Estimates, from a fitted model

Columns: ML-estimated hardness [GPa]; ML-estimated melting point [kelvins]; ML-estimated modulus of compression [GPa]; ML-estimated atomic volume [Å³]
ErSbPt 5.3 1986 124 22.9
AlCMnNb 6.9 1967 163 12.70
YbBe2Sb2 (P-3m1) 4.67 1451 58 21.5
HfZr2S6 2.53 1658 37.4 22.5
Cs4Li6Ni6Se11 1.97 1127 24.2 24.1
CsAgTe3I 0.81 762 14.7 38.6
CeS3Rh (I4mm) 4.06 1609 100 19.36
Sb2V3Se6 2.75 1242 61 21.5
Nb5.52Co7.48 13.0 1578 220 13.51
Al3Pt (I4/mmm) 7.1 1487 143 15.41
ZrNbIn 4.75 1812 119 20.7
NaTbO2 4.67 2174 95 14.04
Ta0.69W0.31 4.11 3091 229 17.33
Ni0.73Fe0.27 1.59 1658 183 11.17
XeCl2 0.60 297 7.7 34.6
CrCoPt 2.96 1709 206 13.02
SiNi10Sb9 7.0 1292 120 16.82
Ti0.9135Zr0.1015S2 1.71 1397 45.9 19.50
Ni0.97Pd0.03As 4.48 1214 120 14.17
CePIr3 7.9 1977 199 16.59
NaCuS 1.24 1155 47.5 17.22
Mg3Co2 3.78 1014 72 16.69
Ge0.1C0.9 (P63/mmc) 51 1356 96 9.79
Lu2Sn2Se7 2.29 1287 39.5 26.4